Within ML-r2SCAN meta-GGA, Zr<sub>4</sub>MnIr<sub>3</sub> (space group P4/mmm, No. 123) is found to have a bulk modulus B of 165 GPa. Within ML-r2SCAN meta-GGA, La<sub>2</sub>Zn<sub>3</sub>Al<sub>5</sub> (space group Ibam, No. 72) is found to have a bulk modulus B of 79 GPa.